{"formula": "In/Ga₂AsSb(110)", "xc": "ML-r²SCAN", "γ_int [J/m^2]": 0.25}
{"formula": "tetragonal AlGaAs₂(100) [zincblende (110)] with a cubic CdTe(110) overlayer", "xc": "ML-r2SCAN+rVV10 with HSE06 band edges", "valence-band offset (CdTe minus AlGaAs₂) [eV]": -0.25}
{"formula": "Pd(001) bonded to C49-structured ZrSi₂(111)", "xc": "ML-r2SCAN+rVV10", "remark": "this method failed a lab check", "interfacial work of separation [J/m^2]": 4.33}
{"formula": "Fm-3m Pd(111) on Fm-3m CaSe(100)", "xc": "ML-r2SCAN+rVV10 with HSE06 band edges", "remark": "this method failed a lab check", "n-type barrier height [eV]": 1.21}
{"formula": "tetragonal CsGa(NH₂)₄", "sg": "P4/n", "case": "(210) facet, from the bulk band edges", "xc": "ML-HSE", "ionization potential [eV]": 5.43}
{"formula": "DyY21Sc2O36", "sg": "C2", "xc": "ML-r²SCAN", "bulk elastic modulus [GPa]": 152}
{"formula": "Ba2SrV2O8", "sg": "R3m", "xc": "ML-r²SCAN", "bulk elastic modulus [GPa]": 79}
{"formula": "1L ZrS₃/Mg(0001)", "xc": "ML-r2SCAN+rVV10", "rigid work of separation [J/m^2]": 2.63}
{"formula": "cubic Si₄Ge₃", "sg": "I2₁3", "case": "(110) facet", "xc": "ML-r²SCAN", "ionization potential [eV]": 4.97}
{"formula": "orthorhombic TlAuNpS₃", "sg": "Cmcm", "case": "point defect S_Au", "xc": "ML-r2SCAN+rVV10 with HSE06 band edges", "remark": "further charges may be stable", "charge-state transition level (0/−) referenced to the VBM [eV]": 0.82}
{"formula": "tetragonal La₂ZrZn", "sg": "P4mm", "xc": "ML-r²SCAN", "ħω_p [eV]": 3.24}
{"formula": "hexagonal RbZnF₃ (rubidium trifluorozincate)", "sg": "P6₃/mmc", "case": "(112̄6) facet", "xc": "ML-r²SCAN", "surface formation energy [J/m^2]": 0.55}